Rb<sub>3</sub>HgBr<sub>5</sub> [I4/mcm, No. 140] was studied in ML-r²SCAN+rVV10, where its specific heat at constant volume at 298 K equals 0.256 J g⁻¹ K⁻¹. Within ML-r²SCAN shifted to the HSE06 gap, Zn2GeS4 [P4122] is found to have a lowest photon energy with direct absorption coefficient α<sub>dir</sub> ≥ 10 μm⁻¹ of 3.28 eV. Sr3Ag4Bi2 [C2/m] was studied in ML-r²SCAN, where its negative ratio of transverse to axial strain equals 0.278. Within ML-DD-RSH-CAM, V on Y's site in Y3ONS2 [C2/m] (remark: further charges may be stable) is found to have a (+/0) donor level below the conduction band of 1.80 eV. Sc2VSiRu2Rh2 [P4mm] was studied in ML-r²SCAN, where its L* equals 77.7. Within ML-r²SCAN+rVV10, Ca(001) on a monoclinic tungsten trioxide-structured WO<sub>3</sub>(−101) substrate is found to have an equilibrium interface separation d<sub>eq</sub> of 0.88 Å. CuNiPt2O6 [Cmmm] (at 300 K) was studied in ML-r²SCAN+U, where its 90% thermal conductivity accumulation frequency equals 195 1/cm. Within ML-r²SCAN with spin–orbit coupling, ordered Cs<sub>2</sub>AgSb<sub>0.5</sub>As<sub>0.5</sub> [Amm2, No. 38] is found to have a linear spin-splitting coefficient of the conduction band of 0.1205 eV Å. Within ML-r²SCAN+U, Co<sub>3</sub>La<sub>4</sub>Cr<sub>2</sub>S<sub>12</sub> [C2/m, No. 12] is found to have a net magnetic moment μ of 0.041 μ_B/atom. Within ML-r²SCAN with independent particles and HSE06's gap, TiPbO<sub>4</sub> [Cmmm, No. 65] is found to have an Abbe coefficient of 14.9. Cu<sub>3</sub>MnZn<sub>4</sub> [Pmmm, No. 47] was studied in ML-r²SCAN, where its L* equals 82.6. Within ML-r²SCAN, La<sub>3</sub>(IrO<sub>3</sub>)S<sub>3</sub> [P-1, No. 2] (T/K = 300) is found to have a phonon thermal conductivity of 4.4 W/m·K.